Crystal & Space group & Method & Unscreened Drude ħω_p [eV] \\
\hline
rhombohedral Ag2Cu8DySm & R3m & ML-r²SCAN & 3.64 \\
tetragonal Ge3La3Lu2Tb & I4/mmm & ML-r²SCAN & 2.30 \\
tetragonal Ga2NdPdZn & I-4m2 & ML-r²SCAN & 5.46 \\
Sr2Rh3Sb & R-3m & ML-r²SCAN & 3.81 \\
YO3Rh8 & R3m & ML-r²SCAN & 4.21 \\
cubic HoZn & Pm-3m & ML-r²SCAN & 4.58 \\
CaPdAgAu & I-4m2 & ML-r²SCAN & 5.56 \\
La3Pd2Ag & P4/mmm & ML-r²SCAN & 4.69 \\
hexagonal Ni2P4TiZr & P-6m2 & ML-r²SCAN & 3.34 \\
hexagonal Ba2Ga3Zn6 & P-62m & ML-r²SCAN & 3.52 \\
Mn6Si2P & P-62m & ML-r²SCAN & 3.20 \\
ZrB & Pnma & ML-r²SCAN & 4.44 \\
Ti2Mg8Ni & P63/mmc & ML-r²SCAN & 2.72 \\
Sc8In2Ga & C2/m & ML-r²SCAN & 1.62 \\
monoclinic AlGe4LaNb2Y & P2_1/m & ML-r²SCAN & 2.32 \\
orthorhombic Ge3MgTe4Y8 & Cccm & ML-r2SCAN+rVV10 & 1.97 \\
BaAu6Ge4 & P-6m2 & ML-r²SCAN & 4.46 \\
tetragonal GaIn3Si4Sr2 & P-4m2 & ML-r²SCAN & 5.11 \\
tetragonal Ge2TiZn & P4/nmm & ML-r²SCAN & 2.39 \\
trigonal Al3S14Y6 & P3 & ML-r²SCAN & 0.93 \\
cubic BInRhZn & F-43m & ML-r²SCAN & 5.59 \\
Sc2OsCu & P4/mmm & ML-r²SCAN & 5.19 \\
tetragonal Ge2IrRhSr & P4/nmm & ML-r²SCAN & 4.02 \\
orthorhombic AgGeMo4O & Cmcm & ML-r²SCAN & 3.45 \\
rhombohedral InOTl2 & R-3m & ML-r²SCAN & 4.91 \\
monoclinic Al19Ir6 & C2/m & ML-r²SCAN & 2.90 \\
Sr3Pt7Ga2 & R-3m & ML-r²SCAN & 3.34 \\
monoclinic LaNiZn11 & C2/m & ML-r²SCAN & 4.79 \\
orthorhombic P3Pd2Sc & Immm & ML-r²SCAN & 3.21 \\
orthorhombic Mo3Ni5 & Cmmm & ML-r²SCAN & 4.23 \\
orthorhombic In3Mg3Nb & Pmmn & ML-r²SCAN & 3.98 \\
tetragonal GaMg2Zn & P4/mmm & ML-r²SCAN & 9.31 \\